Rough figures, taken from calculations and perturbed at random.

Evaluating the ε(4−/3−) − E_v for Al on Si's site next to a vacancy of Si in 4H-SiC (P63mc) (remark: Al_Si–v_Si(-4) may not be converged; Al_Si–v_Si can rearrange into a lower defect) with approximate HSE06 gives 3.17 eV.
Approximate r2SCAN (VASP, relaxed) puts the E_seg relative to the bulk for Al for Si in plane 4 (site 1, with 4 Si as neighbours) at a contact of amorphous Ti0.50Si0.50 on Si, sample 14 at about -0.7 eV.
For substitutional Si on the Ge site at the GaAs/Ge(110) interface (1.46×10¹⁴ per cm²), we find the approximate r2SCAN band offset shift (GaAs − Ge) to be about -0.04 eV.
Density functional theory with approximate HSE06+SOC puts the valence-band offset (Al0.9375Ga0.0625Sb minus In0.625Al0.375Sb) for an Al0.9375Ga0.0625Sb/In0.625Al0.375Sb heterostructure, (001) orientation, at the in-plane lattice constant of In0.25Al0.75Sb at -0.27 eV.
Approximate r2SCAN (VASP, relaxed) E_seg relative to the bulk for Al_Si at the a-Mo0.33Si0.67/Si contact (plane 4, site 1, 4 Si neighbours, sample 1): about -0.5 eV.
System: Sc substituting for Ga or In at the In0.25Ga0.75N/GaN(0001) interface (2.85×10¹⁴ per cm²) (remark: a nearly equal site gives another shift); functional: approximate HSE06; E_seg (relative to bulk GaN): about -0.16 eV.
[approximate r2SCAN] The grain-boundary segregation free energy ΔG_seg for Mo alloyed with As (T = 700 K) is -1.2 eV.
As for ruthenium interstitial migration in zinc-blende SZn (charge state +2) (remark: If the spin changes on the way, to 2 unpaired electrons, the barrier in r2SCAN in the smaller cell could be as low as 1.80 eV; If the spin changes on the way, to 4 unpaired electrons, the barrier in r2SCAN could be as low as 1.71 eV; If the spin changes on the way, to 4 unpaired electrons, the barrier in HSE06 could be as low as 1.87 eV), the migration energy (E_m) for three-dimensional transport with approximate r2SCAN comes out at about 1.74 eV.
For molybdenum interstitial migration in zircon-type O4SiZr (charge state +2, unpaired electrons: 2), the ΔE_m ([0 0 1] direction) at the approximate HSE06 level of theory is about 0.97 eV.
In the case of Bi_Ge or Bi_Si at the Si0.5Ge0.5/Si(001) interface (0.84×10¹⁴ per cm²) (remark: the alloy is an ordered stand-in), the E_seg (from bulk Si) from approximate r2SCAN is about -0.05 eV.
The E_c − ε(4+/6+) that approximate HSE06 assigns to S on O's site next to a vacancy of O in beta-Ga2O3 (C2/m) (remark: S_O–v_O(+6) may not be converged; the host may rearrange around S_O–v_O(+6)) is about 3.59 eV.
For a Si0.90625Ge0.09375/Si0.75Ge0.25 heterostructure, (001) orientation, at the in-plane lattice constant of Si, the conduction-band offset (Si0.75Ge0.25 minus Si0.90625Ge0.09375) expected from approximate HSE06+SOC is about 0.02 eV.
In the approximate r2SCAN description of substitutional magnesium on the hafnium site adjacent to substitutional carbon on the oxygen site (Mg_{Hf}–C_{O}) in HfO2 (Pca21), the ε(−/+) − E_v is about 3.3 eV.
When the nitrogen vacancy (V_{N}) in beta-N4Si3 is treated with approximate PBE0, the ε(0/+) − E_v is 3.28 eV.
The short answer is that the approximate r2SCAN+rVV10 with HSE06 band edges conduction-band offset (SnSe minus MoSi2N4) for a SnSe/MoSi2N4 heterobilayer is 0.6 eV.
